Estimates, from a fitted model

ML-estimated elastic modulus [GPa]:
LaNbO7Tb2 [#63] 190
Zr4VCO4 260
As6N12TeZn4 [#217] 150
AlSSiTi3 [#194] 210
Si2Bi2O7 110
Hf0.99Nb0.01C0.97 450
Al0.975Ge0.025 80
Co3NPt 220